interface of Ga0.1875Al0.8125As with In0.25Al0.5625Ga0.1875As0.3125P0.6875 on a (110) Ge substrate
functional: ML-HSE06 + spin-orbit coupling
remark: this method failed a lab check
hole barrier from the first layer into the second: 0.2 eV

interface of GaSb0.8125As0.1875 with GaSb0.875P0.125 on a (110) GaSb substrate
functional: ML-HSE06 + spin-orbit coupling
remark: this method failed a lab check
hole barrier from the first layer into the second: 0.0 eV

interface of Ga0.3125Al0.6875As with Al0.75In0.25P on a (001) GaAs substrate
functional: ML-HSE06 + spin-orbit coupling
remark: this method failed a lab check
hole barrier from the first layer into the second: 0.5 eV

interface of Zn0.875Mg0.125O with Zn0.9375Cd0.0625O on a (10−10) Mg0.1875Zn0.8125O substrate
functional: ML-HSE06 + spin-orbit coupling
remark: this method failed a lab check
hole barrier from the first layer into the second: -0.1 eV

interface of Al0.5Ga0.5As0.4375Sb0.5625 with Ga0.625In0.375As on a (001) GaAs substrate
functional: ML-HSE06 + spin-orbit coupling
remark: this method failed a lab check
hole barrier from the first layer into the second: 0.4 eV

interface of Ge0.875Si0.125 with In0.4375Al0.1875Ga0.375As on a (001) InP substrate
functional: ML-HSE06 + spin-orbit coupling
remark: this method failed a lab check
hole barrier from the first layer into the second: 0.7 eV

GaAs/Al0.4375Ga0.5625Sb on GaSb(110)
functional: ML-HSE06 + spin-orbit coupling
remark: this method failed a lab check
hole barrier from the first layer into the second: -0.1 eV

interface of In0.4375Ga0.5625As0.625P0.375 with Ga0.125Al0.875As on a (110) AlAs0.0625P0.9375 substrate
functional: ML-HSE06 + spin-orbit coupling
remark: this method failed a lab check
hole barrier from the first layer into the second: 0.5 eV

In0.125Al0.5625Ga0.3125N/Al0.8125Ga0.1875N on ZnO(0001)
functional: ML-HSE06 + spin-orbit coupling
remark: this method failed a lab check
hole barrier from the first layer into the second: 0.1 eV

interface of Ga0.6875Al0.3125P with Ga0.3125Al0.6875P on a (001) GaP substrate
functional: ML-HSE06 + spin-orbit coupling
remark: this method failed a lab check
hole barrier from the first layer into the second: 0.2 eV

InAs0.8125P0.1875/AlP0.375Sb0.625 on InP(001)
functional: ML-HSE06 + spin-orbit coupling
remark: this method failed a lab check
hole barrier from the first layer into the second: 0.0 eV

interface of Ga0.875Al0.125As with AlP on a (001) In0.125Al0.875As substrate
functional: ML-HSE06 + spin-orbit coupling
remark: this method failed a lab check
hole barrier from the first layer into the second: 0.8 eV

interface of In0.6875Ga0.3125As0.25P0.75 with AlSb0.25As0.75 on a (001) In0.9375Ga0.0625P substrate
functional: ML-HSE06 + spin-orbit coupling
remark: this method failed a lab check
hole barrier from the first layer into the second: -0.1 eV

interface of Cd0.3125Mg0.6875S0.9375Se0.0625 with ZnSe on a (110) GaAs substrate
functional: ML-HSE06 + spin-orbit coupling
remark: this method failed a lab check
hole barrier from the first layer into the second: -1.1 eV

In0.875Al0.125As/Al0.4375Ga0.5625Sb on In0.5Al0.5Sb(110)
functional: ML-HSE06 + spin-orbit coupling
remark: this method failed a lab check
hole barrier from the first layer into the second: -0.3 eV

interface of In0.0625Al0.625Ga0.3125N with Ga0.8125Al0.1875N on a (0001) GaN substrate
functional: ML-HSE06 + spin-orbit coupling
remark: this method failed a lab check
hole barrier from the first layer into the second: -0.2 eV

interface of Zn0.75Cd0.25O with Zn0.9375Mg0.0625O on a (0001) Al0.375Ga0.625N substrate
functional: ML-HSE06 + spin-orbit coupling
remark: this method failed a lab check
hole barrier from the first layer into the second: 0.1 eV

interface of Ga0.625In0.375As with In0.5625Ga0.4375As0.0625P0.9375 on a (110) InP substrate
functional: ML-HSE06 + spin-orbit coupling
remark: this method failed a lab check
hole barrier from the first layer into the second: 0.3 eV

interface of B with Ge0.84375Si0.15625 on a (001) Ge substrate
functional: ML-HSE06 + spin-orbit coupling
remark: this method failed a lab check
hole barrier from the first layer into the second: -0.6 eV

Zn0.75Mg0.25Se0.25Te0.75/InAs0.8125Sb0.1875 on GaAs(001)
functional: ML-HSE06 + spin-orbit coupling
remark: this method failed a lab check
hole barrier from the first layer into the second: -0.6 eV

interface of In0.3125Al0.25Ga0.4375As0.25P0.75 with Mg0.8125Cd0.1875S on a (001) GaAs substrate
functional: ML-HSE06 + spin-orbit coupling
remark: this method failed a lab check
hole barrier from the first layer into the second: 1.9 eV

InAs/Al0.625Ga0.375As on GaAs(001)
functional: ML-HSE06 + spin-orbit coupling
remark: this method failed a lab check
hole barrier from the first layer into the second: 0.7 eV

interface of GaSb0.8125As0.1875 with In0.5625Al0.1875Ga0.25As on a (001) Al0.8125Ga0.1875Sb substrate
functional: ML-HSE06 + spin-orbit coupling
remark: this method failed a lab check
hole barrier from the first layer into the second: 0.5 eV

interface of Sn0.09375Ge0.90625 with Si on a (001) Si substrate
functional: ML-HSE06 + spin-orbit coupling
remark: this method failed a lab check
hole barrier from the first layer into the second: 1.3 eV